Estimates, from a fitted model

Columns: ML-estimated in-plane lattice constant [Angstrom]; ML-estimated modulus of rigidity [GPa]; ML-estimated formation enthalpy [eV/atom]; ML-estimated highest Raman-active frequency [cm⁻¹]; ML-estimated Debye temperature θ_D [K]
Nb₀.₂Sc₀.₈N (space group Fm3̄m, no. 225) | 5.46, 180, -2.03, 610, 794
Ba₂As₃C₃ClO₁₂ (space group P6₃/m, no. 176) | 8.2, 21, -1.92, 1400, 295
Rb₀.₂V₁.₈Co₀.₉₃F₆ (space group Fd3̄m, no. 227) | 8.5, 33, -2.88, 590, 371
Ba₂.₈₅Sr₀.₁₅SnO (space group Pm3̄m, no. 221) | 5.44, 26, -1.59, 210, 212
Rb₆ZnO₄ (space group P6₃mc, no. 186) | 8.8, 12, -1.38, 430, 200
O0.11B0.99Rh (space group P63/mmc) | 4.35, 110, -0.46, 730, 504
WSbRh (space group F-43m) | 6.13, 59, -0.11, 230, 255
PdBr3 (space group R-3) | 7.9, 9, -0.38, 240, 145
TbInRh₂ (space group Fm3̄m, no. 225) | 6.12, 51, -0.78, 200, 283
CsGaC₄N₄ (space group I4₁/a, no. 88) | 8.8, 4.7, 0.00, 2300, 146
Pb₂Sc₀.₆₈Nb₁.₃₂O₆ (space group R3m, no. 160) | 5.08, 47, -2.45, 810, 324
BaV₂Zn₃H₂S₁₀ (space group R3̄m, no. 166) | 8.4, 18, -0.96, 1100, 258
Pr₃B₁₀Ge₄Cd₂₉ (space group P4/nmm, no. 129) | 10.2, 35, -0.12, 500, 242
HoBiRh (space group F4̄3m, no. 216) | 7.3, 41, -0.84, 180, 203
LuPdGe (space group F4̄3m, no. 216) | 6.9, 54, -0.99, 220, 262
CsFeO₂ (space group R3̄c, no. 167) | 5.61, 24, -1.79, 710, 280